Estimates for ideal, clean interfaces

* perovskite CaSnO3(010)/LaOF(100): ML-estimated r2SCAN+rVV10 work of separation 1.3 J/m²
* CaF2(110)/Rh2O3(100): ML-estimated r2SCAN+rVV10 work of separation 1.2 J/m²
* R-3m RbHoO2(10-14) on P3221 SiO2(10-11): ML-estimated r2SCAN+rVV10 work of separation 1.8 J/m²
* FePt(001)/YB2(11-20): ML-estimated r2SCAN+rVV10 work of separation 3.6 J/m²
* Ta2AlC(0001)/TiRe(100): ML-estimated r2SCAN+rVV10 work of separation 6 J/m²
* NiB(010)/AuBr(001): ML-estimated r2SCAN+rVV10 (remark: this method failed a lab check: work of separation) work of separation 0.5 J/m²
* P42/nmc ZrO2(101) on Cmcm CaSO4(100): ML-estimated r2SCAN+rVV10 work of separation 1 J/m²
* Y3Ge4(001)/BiFeO3(11-20): ML-estimated r2SCAN+rVV10 (remark: this method failed a lab check: work of separation) work of separation 2.5 J/m²
* NiSi2(110)/AgInSe2(101): ML-estimated r2SCAN+rVV10 (remark: this method failed a lab check: work of separation) work of separation 0.9 J/m²
* Ta2C(0001)/Cr3C2(101): ML-estimated r2SCAN+rVV10 work of separation 5.2 J/m²
* Nb3B2(100)/PtAl(111): ML-estimated r2SCAN+rVV10 work of separation 4.5 J/m²
* TaB2(0001)/NdCd(110): ML-estimated r2SCAN+rVV10 work of separation 3.4 J/m²
* WTe2(001)/AlB2-type YSi2(10-11): ML-estimated r2SCAN+rVV10 work of separation 0.4 J/m²
* Pd16S7(110)/Nb3Si2(111): ML-estimated r2SCAN+rVV10 work of separation 3.8 J/m²
* R-3c NdAlO3(11-20) on Fd-3m Si(110): ML-estimated r2SCAN+rVV10 work of separation 1.8 J/m²
* TaGe2(10-11)/c-BN(100): ML-estimated r2SCAN+rVV10 (remark: this method failed a lab check: work of separation) work of separation 2.6 J/m²
* ZrB2(10-11)/PtCoO2(0001): ML-estimated r2SCAN+rVV10 work of separation 5.7 J/m²
* Co(0001) on WO3(010) (monoclinic tungsten trioxide structure): ML-estimated r2SCAN+rVV10 (remark: this method failed a lab check: a work of adhesion's change between two substrates) work of separation 1 J/m²
* BaPd(010)/Ta3B2(100): ML-estimated r2SCAN+rVV10 work of separation 2.4 J/m²
* I41/amd WB(001) on P4/nmm BaHCl(001): ML-estimated r2SCAN+rVV10 (remark: this method failed a lab check: work of separation) work of separation 0.7 J/m²
* ZrTe(10-10)/TlCl(100): ML-estimated r2SCAN+rVV10 (remark: this method failed a lab check: work of separation) work of separation 0.3 J/m²
* P63/mmc NiAs(10-10) on I41/a CaWO4(001): ML-estimated r2SCAN+rVV10 (remark: this method failed a lab check: work of separation) work of separation 0.3 J/m²
* Ni3N(0001)/Rh(111): ML-estimated r2SCAN+rVV10 work of separation 5.1 J/m²
* Fm-3m Na2S(111) on P41212 TeO2(100): ML-estimated r2SCAN+rVV10 work of separation 1.1 J/m²